Estimates for ideal, clean interfaces

## In(101) (I4/mmm)/NaNO3(10-11) (R-3c) interface
surrogate r2SCAN+rVV10 results
remark: this method failed a lab check: work of separation
interface separation energy: 0.26 J/m²

## R-3m BaNiF6(11-20) on Pna21 CdP2(110)
surrogate r2SCAN+rVV10 results
interface separation energy: 1.01 J/m²

## PdCu3(100) (Pm-3m)/C(100) (Fd-3m) interface
surrogate r2SCAN+rVV10 results
remark: this method failed a lab check: work of separation
interface separation energy: 4.08 J/m²

## Sr2NI(10-11) (R-3m)/Sb2S3(101) (Pnma) interface
surrogate r2SCAN+rVV10 results
interface separation energy: 0.52 J/m²

## P4/mbm Nb3B2(100) on Pmn21 Cu2HgSiS4(110)
surrogate r2SCAN+rVV10 results
remark: this method failed a lab check: work of separation
interface separation energy: 2.37 J/m²

## GaN(10-10) (P6_3mc)/CaGe2O5(010) (P-1) interface
surrogate r2SCAN+rVV10 results
interface separation energy: 1.13 J/m²

## ScB12(111) (Fm-3m)/ThIr5(0001) (P6/mmm) interface
surrogate r2SCAN+rVV10 results
interface separation energy: 6.53 J/m²

## Fm-3m Ir(111) on Pnma PtGe(001)
surrogate r2SCAN+rVV10 results
interface separation energy: 3.14 J/m²

## Nb3S4(10-10) (P6_3/m)/In(110) (I4/mmm) interface
surrogate r2SCAN+rVV10 results
interface separation energy: 1.46 J/m²

## MoO2(100) (P4_2/mnm)/Lu2Si2O7(010) (C2/m) interface
surrogate r2SCAN+rVV10 results
remark: this method failed a lab check: work of separation
interface separation energy: 0.92 J/m²

## P21/m ZrTe3(001) on R-3c GaF3(10-14)
surrogate r2SCAN+rVV10 results
remark: this method failed a lab check: work of separation
interface separation energy: 0.38 J/m²

## Cmc21 Sr2Nb2O7(010) on I-42d ZnSiAs2(101)
surrogate r2SCAN+rVV10 results
interface separation energy: 0.48 J/m²

## ScSi(111) (Cmcm)/ZrC(100) (Fm-3m) interface
surrogate r2SCAN+rVV10 results
interface separation energy: 2.23 J/m²

## NiSi(001) (Pnma)/TiO(20-1) (C2/m) interface
surrogate r2SCAN+rVV10 results
interface separation energy: 2.57 J/m²

## LaPt2(110) (Fd-3m)/HoS(100) (Fm-3m) interface
surrogate r2SCAN+rVV10 results
interface separation energy: 1.96 J/m²

## Fm-3m Co2FeAl(111) on Fm-3m PtSn2(111)
surrogate r2SCAN+rVV10 results
interface separation energy: 2.67 J/m²